Values estimated by a neural network for known or invented materials (not simulated directly)

Compound & Space group & Functional & First (lowest) plasmon energy [eV] \\
\hline
monoclinic Bi$_{2}$Zn$_{4}$Sr$_{3}$ & C2/m & ML-r2SCAN+rVV10 & 11.2 \\
tetragonal Pd$_{15}$NiAl$_{11}$La$_{4}$ & I4$_{1}$/amd & ML-r²SCAN & 13.2 \\
Nb4Fe3Re2B4Pt5 & P2 & ML-r²SCAN & 19.8 \\
Ti6Cu4GeB3S5 & I4/mmm & ML-r²SCAN & 20.1 \\
orthorhombic Ni$_{12}$GaZr$_{5}$Th$_{9}$ & Pmm2 & ML-r²SCAN & 14.5 \\
tetragonal Cr$_{5}$GaW$_{2}$ & P4/mmm & ML-r²SCAN & 19.7 \\
orthorhombic Ga$_{5}$Bi & Cmmm & ML-r²SCAN & 13.5 \\
tetragonal Zn$_{3}$Mn & P4/mmm & ML-r²SCAN & 13.6 \\
orthorhombic Ni$_{4}$InBeBaF$_{3}$ & Cmm2 & ML-r2SCAN+rVV10 & 8.7 \\
triclinic Ta$_{2}$Ag & P-1 & ML-r²SCAN & 17.6 \\
orthorhombic In$_{5}$AuSr$_{2}$ & Imm2 & ML-r²SCAN & 10.9 \\
monoclinic CoMn$_{18}$Si$_{2}$Ge$_{3}$ & C2/m & ML-r²SCAN & 18.0 \\
cubic Ni$_{6}$Sc$_{12}$Si & I23 & ML-r²SCAN & 13.7 \\
Y3O2Sb & P63/mmc & ML-r²SCAN & 13.3 \\
Ti4TaN5 & C2/m & ML-r²SCAN & 5.4 \\
orthorhombic Ga$_{3}$Zn$_{4}$ & Immm & ML-r²SCAN & 13.2 \\
orthorhombic NbZr$_{2}$Cs$_{2}$N$_{4}$ & Pmmm & ML-r²SCAN & 6.9 \\
Ho9Be18AlCuSi6 & Im-3m & ML-r²SCAN & 16.3 \\
TaMg2Sn2 & Cmcm & ML-r²SCAN & 14.9 \\
cubic CaZr & P2$_{1}$3 & ML-r²SCAN & 10.5 \\
VAuGa & Cmcm & ML-r²SCAN & 14.1 \\
tetragonal Rh$_{2}$PrP$_{2}$ & P4/nmm & ML-r²SCAN & 18.4 \\
Sc6Sb5S & C2/m & ML-r²SCAN & 16.3 \\
hexagonal Al$_{6}$Au$_{3}$Ca$_{2}$ & P-62m & ML-r²SCAN & 13.3 \\